Predictions of a model fitted to DFT for materials that may not exist (not calculations).

(101) tetragonal NaBe4H24B5 surface in P-4, No. 81 by ML-r2SCAN meta-GGA => surface energy 0.07 J/m2
(001) tetragonal AgSmS2 surface in P4_32_12, No. 96 by ML-r2SCAN meta-GGA => surface energy 0.56 J/m2
(011) orthorhombic Ba3Cs2P4 surface in Pnma, No. 62 by ML-r2SCAN+rVV10 => surface energy 0.51 J/m2
(210) tetragonal VZr5Si4 surface in P4/m, No. 83 by ML-r2SCAN+rVV10 => surface energy 2.42 J/m2